Task: estimate the ML-r2SCAN+rVV10 result for K3Na3ZnF8 in R-3m.
Answer: m_h* along c 18 mₑ

Q: What does ML-r2SCAN+U give for TiO(SeO4) in #62?
A: The m_h* along c is 10 mₑ.

Task: estimate the ML-r2SCAN result for C6H6CeNO8S in #2.
Answer: m_h* along c 19 mₑ

Task: estimate the ML-r2SCAN result for Ba3H5At in Cmcm.
Answer: m_h* along c 0.8 mₑ